{"compound": "NiB/InGaP2 (110) interface", "method": "ML-r2SCAN with HSE06 band edges", "remark": "this method failed a lab check", "φ_Bn [eV]": 0.8}
{"compound": "BaSi2O5 (100) (Pnma) on an InF3 (10-14) (R-3c) substrate", "method": "ML-r2SCAN+rVV10", "remark": "this method failed a lab check", "work of interfacial separation [J/m2]": 0.9}
{"compound": "Li3Ni4Zr2", "space_group": "P-3m1", "system": "(0001) surface", "method": "ML-r2SCAN meta-GGA", "WF [eV]": 2.7}
{"compound": "Mg (10-10) (P63/mmc) on a Bi4Se3 (0001) (R-3m) substrate", "method": "ML-r2SCAN+rVV10", "remark": "this method failed a lab check", "work of interfacial separation [J/m2]": 0.9}
{"compound": "monoclinic LaNa3Te6Y2", "space_group": "C2/m", "method": "ML-r2SCAN meta-GGA", "r2SCAN electronic dielectric constant": 6.5}
{"compound": "PdSn3/ZnTe (001) interface", "method": "ML-r2SCAN meta-GGA", "interface energy per unit area [J/m2]": 0.5}
{"compound": "Ti5ZrN3", "space_group": "C2/m", "system": "(010) surface", "method": "ML-r2SCAN meta-GGA", "WF [eV]": 3.3}
{"compound": "orthorhombic CuNiRhSc", "space_group": "Pmmm", "method": "ML-r2SCAN meta-GGA", "free-carrier plasma frequency [eV]": 4.3}